Machine-learning estimates, not calculations

orthorhombic barium metaplumbate (100)/orthorhombic lanthanum yttrium oxide (001) junction by ML-estimated r2SCAN+rVV10 => W_sep 2.6 J/m²
Fm-3m TiN(100) on Fd-3m CoAl2O4(100) by ML-estimated r2SCAN+rVV10 (remark: this method failed a lab check: work of separation) => W_sep 2.4 J/m²
hafnium (0001) on bismuth oxide (010) by ML-estimated r2SCAN+rVV10 (remark: this method failed a lab check: a work of adhesion's change between two substrates) => W_sep 2.8 J/m²
cubic silver (111)/cubic FeNi3 (111) junction by ML-estimated r2SCAN+rVV10 => W_sep 2.8 J/m²
tetragonal NbIr (101)/tetragonal silver aluminum telluride (110) junction by ML-estimated r2SCAN+rVV10 (remark: this method failed a lab check: work of separation) => W_sep 1.8 J/m²
Pnma Ni2Ge(101) on P63/m Sr3GaN3(10-11) by ML-estimated r2SCAN+rVV10 (remark: this method failed a lab check: work of separation) => W_sep 1.5 J/m²
cubic tantalum carbide (100)/rhombohedral boron subphosphide (10-11) junction by ML-estimated r2SCAN+rVV10 (remark: this method failed a lab check: work of separation) => W_sep 2 J/m²
Fddd TiSi2(010) on P-3m1 CaMg2Bi2(10-11) by ML-estimated r2SCAN+rVV10 (remark: this method failed a lab check: work of separation) => W_sep 1.1 J/m²
cubic rhodium (100)/cubic lithium oxide (111) junction by ML-estimated r2SCAN+rVV10 (remark: this method failed a lab check: work of separation) => W_sep 1.1 J/m²
zirconium (0001) on Sc-terminated scandium diboride (11−21) by ML-estimated r2SCAN+rVV10 (remark: this method has passed no lab check, and failed one on pairs that react) => W_sep 2.8 J/m²
tantalum nitride (10-10) [P-6m2]/hexagonal zirconium diboride (11-20) junction by ML-estimated r2SCAN+rVV10 => W_sep 2.6 J/m²
R-3m Bi(01-12) on P42/mnm ZnSb2O6(100) by ML-estimated r2SCAN+rVV10 (remark: this method failed a lab check: work of separation) => W_sep 0.7 J/m²
cubic Ni3Ge (110)/rhombohedral nickel carbide (01-12) junction by ML-estimated r2SCAN+rVV10 => W_sep 4.5 J/m²
cubic Ti3AlC (111)/tetragonal molybdenum dioxide (100) junction by ML-estimated r2SCAN+rVV10 => W_sep 3.9 J/m²
P-3m1 CaMg2Sb2(0001) on Fm-3m CaS(100) by ML-estimated r2SCAN+rVV10 => W_sep 0.8 J/m²
Pm-3m YPd3(111) on Fm-3m Ca(111) by ML-estimated r2SCAN+rVV10 => W_sep 2.2 J/m²